ML-HSE06 hybrid DFT gives MgMnAl<sub>2</sub>O<sub>6</sub> in R3, #146 an estimated energy band gap of 4.11 eV.

ML-HSE06 + SOC gives the junction between In<sub>0.125</sub>Ga<sub>0.875</sub>As<sub>0.25</sub>Sb<sub>0.75</sub> and Al<sub>0.75</sub>Ga<sub>0.25</sub>Sb, coherently strained to (110)-oriented GaSb (remark: this method failed a lab check) a band offset CBM(Al<sub>0.75</sub>Ga<sub>0.25</sub>Sb) − CBM(In<sub>0.125</sub>Ga<sub>0.875</sub>As<sub>0.25</sub>Sb<sub>0.75</sub>) of 0.83 eV.